However they are worded, all statements below give machine-learned estimates of the named method's results, not calculations or measurements. Some random noise has been added.

Next is an extra Pt atom between lattice sites at the interface between LaGe and Si(110) (remark: an idealized interface), where ML-r2SCAN puts the segregation energy (minimum dopant energy over interface sites minus its energy within the semiconductor) at about -2.4 eV.
We consider one Fe atom in an interstitial position at the interface of amorphous Hf0.6Mg0.4O1.6 on Si(001) (remark: an idealized interface; a learned potential made the glass), for which the ML-r2SCAN bulk-to-interface transfer energy (dopant energy at the best interface site minus that in the semiconductor) is 0.14 eV.
For the V (bcc)/Si(110) interface with an extra Mn atom between lattice sites (remark: an idealized interface), the segregation energy expected from ML-r2SCAN is -3.0 eV.
Evaluating the energy of segregation (dopant at the optimal interface site minus dopant in the semiconductor) for one Au atom in an interstitial position at the interface that Si(110) forms with HfGe (remark: an idealized interface) with ML-r2SCAN gives -2.4 eV.
Note that the ML-r2SCAN bulk-to-interface segregation energy for an extra Ru atom between lattice sites placed at the Cd-on-Si(111) interface (remark: an idealized interface) is -1.2 eV.
We consider Si on the Ge sublattice at the interface between Rh (fcc) and Ge(001) (remark: an idealized interface), for which the ML-r2SCAN segregation energy per atom (most stable interface position minus a position inside the semiconductor) is about -0.42 eV.
As for one Mn atom in an interstitial position at the interface of HfRu on Si(110) (remark: an idealized interface), the best-site segregation energy with ML-r2SCAN comes out at about -2.87 eV.
[ML-r2SCAN] The segregation energy per dopant atom for the Nb_i defect in the interfacial region of Ag (fcc)/SiGe(001) (remark: an idealized interface) is -0.3 eV.
Based on ML-r2SCAN, the segregation energy (energy change on moving the dopant from inside the semiconductor to its most stable interface site) for a single Al atom replacing Si at the interface of Eu on Si(001) (remark: an idealized interface) is estimated at -0.92 eV.
For the amorphous Al0.6Hf0.4O1.7/SiGe(001) interface with one P atom in place of a host Si atom (remark: an idealized interface; a learned potential made the glass), the segregation energy (final minus initial energy as the dopant leaves the semiconductor interior for the best interface site) expected from ML-r2SCAN is -0.8 eV.
Estimated interface segregation energy (referenced to the dopant inside the semiconductor, negative if the best interface site attracts it) for one F atom in an interstitial position at an interface site in the Tl/Si(001) stack (remark: an idealized interface) (ML-r2SCAN): -2.1 eV.
In the ML-r2SCAN description of Zn at a site normally held by Si at the interface that SiGe(110) forms with Au5Sn (remark: an idealized interface), the bulk-to-interface segregation energy is -0.7 eV.
Here the interfacial dopant segregation energy for Al on the Si sublattice at the Sn/Si(001) interface (remark: an idealized interface) is given by ML-r2SCAN as -1.1 eV.
Q: What is the ML-r2SCAN bulk-to-interface segregation energy for one vanadium atom in an interstitial position at the buried interface of Ni2Si (Co2Si type)-covered Ge(001) (remark: an idealized interface)? A: about -2.68 eV.
In ML-r2SCAN, the segregation energy (dopant energy at the best interface site minus that inside the semiconductor) associated with a substitutional Bi atom in the interfacial region of ZrGe (FeB type)/Ge(110) (remark: an idealized interface) is -1.62 eV.
The segregation energy for a substitutional Zn atom located at the Si(111)/TiAl3 (D022) boundary (remark: an idealized interface), according to ML-r2SCAN, is about -1.37 eV.
The solute segregation energy (energy with the dopant at its preferred interface site less that with it in the semiconductor) that ML-r2SCAN assigns to a single Se atom replacing Si at the Si(110) face beneath a layer of CuAl (remark: an idealized interface) is -2.32 eV.
